Formula	Method	Remark	Result
amorphous SiO$_{2}$–HfO$_{2}$ dielectric stack incorporating a layer of Po–Li–O with cation fractions of 75% Po and 25% Li	ML-r2SCAN	a learned potential made the glass; this method failed a lab check; the HfO2 is largely crystalline	shift in threshold voltage -0.943 V
Fm-3m KBr(110) on I4/mmm Ca2ZnN2(110)	ML-r²SCAN+rVV10	this method failed a lab check	work of separation W$_{sep}$ 0.37 J/m^2